ML-DD-r²SCANH with spin-orbit coupling predicts that Li<sub>2</sub>SrHfF<sub>8</sub> in I-4 has an estimated band gap of 11.26 eV.